Values estimated by a neural network (not calculations).

According to ML-r2SCAN with HSE06 band edges, the La5Si3–gallium nitride (0001) interface (remark: this method failed a lab check) has an electron barrier of 0.42 eV.

According to ML-r2SCAN with HSE06 band edges, Zr2Rh on AlN(0001) (remark: this method failed a lab check) has an electron barrier of 2.92 eV.

According to ML-r2SCAN with HSE06 band edges, the ScNi2–gallium nitride (10-10) interface (remark: this method failed a lab check) has an electron barrier of 1.10 eV.

At the ML-r2SCAN with HSE06 band edges level, AuSn on Ga2AsP(001) (remark: this method failed a lab check) shows an electron barrier of 1.21 eV.

At the ML-r2SCAN with HSE06 band edges level, the VNi3–Ga2AsSb(001) interface (remark: this method failed a lab check) shows an electron barrier of 0.16 eV.

According to ML-r2SCAN with HSE06 band edges, the yttrium dihydride–zinc oxide (0001) interface (remark: this method failed a lab check) has an electron barrier of -0.39 eV.

At the ML-r2SCAN with HSE06 band edges level, the TiGa3–N-terminated diamond(001) interface (remark: this method failed a lab check) shows an electron barrier of 3.20 eV.

At the ML-r2SCAN with HSE06 band edges level, the ScIn3–3C-SiC(110) interface (remark: this method failed a lab check) shows an electron barrier of 0.59 eV.